Output of a DFT surrogate for possibly hypothetical materials (not simulated directly):

[ML-r²SCAN] triclinic Cr₄SrBa₃H₂O₁₀F₁₄ (P-1, #2): shear modulus of elasticity = 16.4 GPa
[ML-r²SCAN] tetragonal Cu₃PtTi₈ (P4/mmm, #123): shear modulus of elasticity = 65 GPa
[ML-r²SCAN] tetragonal Zn₆As₃N (P4₂/nmc, #137): shear modulus of elasticity = 38.4 GPa
[ML-r²SCAN] hexagonal Mg₃Ca₂Ge₆ (P-62m, #189): shear modulus of elasticity = 28.0 GPa